Machine-learning estimates for possibly hypothetical materials (not calculations).

Crystal; Space group; Method; sub-bandgap reflectance
tetragonal vanadium tetrafluoride; #139; ML-r²SCAN+rVV10 and HSE06; 0.0569